According to ML-HSE06 with spin–orbit coupling, AlAs0.875Sb0.125/In0.4375Ga0.5625As0.0625P0.4375Sb0.5 on InP(001) (remark: this method failed a lab check) has a valence-band offset (AlAs0.875Sb0.125 minus In0.4375Ga0.5625As0.0625P0.4375Sb0.5) of -0.6 eV.

At the ML-r2SCAN+rVV10 with HSE06 band edges level, aluminum replacing germanium in germanium(IV) sulfide (GeS2) (space group P42/nmc) (remark: further charges may be stable) shows an acceptor level (0/1-) above E_v of 0.7 eV.

According to ML-r2SCAN+rVV10, 2L-Ta2NiSe6 (remark: this method failed a lab check) has a work of adhesion of 0.34 J/m2.

According to ML-r2SCAN with HSE06's shift, a-Zr0.64Al0.36O0.82N0.67 (remark: a learned potential made the glass; this method failed a lab check) has a predicted band gap energy by the Tauc method of 3.3 eV.

According to ML-r2SCAN+D4, a (11-20)-oriented surface of Ti3AsSe3 (space group P63/m) has a work function Φ of 4.7 eV.

According to ML-r2SCAN, CaZn2Al2N4 (space group Cm) (remark: without LO-TO splitting) has a highest optical phonon frequency at Γ of 769 cm^-1.

At the ML-r2SCAN+rVV10 with HSE06 band edges level, ML MoS2 in contact with Mg(10-10) (remark: this method failed a lab check) shows an n-type Schottky barrier of 0.3 eV.

According to ML-r2SCAN+rVV10 with HSE06 band edges, ML Bi2Se3 in contact with Al(110) (remark: this method failed a lab check) has an n-type Schottky barrier of -0.8 eV.